1. SmBa2SbO6 (C2/m, no. 12): ML-r2SCAN electronic polarizability αe 18.4 Å³ per formula unit
2. CuGa2O4 (P4122): ML-r2SCAN electronic polarizability αe 9.1 Å³ per formula unit
3. Pd2Tl3CsBr2F6 (P-1, no. 2): ML-r2SCAN electronic polarizability αe 36.0 Å³ per formula unit
4. RuP2O7 (P-1, no. 2): ML-r2SCAN electronic polarizability αe 14.2 Å³ per formula unit
5. AgCs2Sb (Cmcm, no. 63): ML-r²SCAN and r²SCAN+rVV10 electronic polarizability αe 25.9 Å³ per formula unit
6. Mo2PdRuF14 (R-3): ML-HSE06 electronic polarizability αe 24.6 Å³ per formula unit
7. Li4Zn3P3S12Br (C2/c, no. 15): ML-HSE06 electronic polarizability αe 56.8 Å³ per formula unit
8. ZnGaNi2Mo9O30 (P-1): ML-r²SCAN+U and HSE06 electronic polarizability αe 57.5 Å³ per formula unit
9. PtP2O6 (C2/m, no. 12): ML-r²SCAN+U and HSE06 electronic polarizability αe 11.1 Å³ per formula unit
10. MoTmO4F (P21/c, no. 14): ML-r2SCAN electronic polarizability αe 10.5 Å³ per formula unit
11. YF3 (P6/mmm, no. 191): ML-HSE06 electronic polarizability αe 3.75 Å³ per formula unit
12. Y2O2(WO4) (I41/acd): ML-HSE06 electronic polarizability αe 14.1 Å³ per formula unit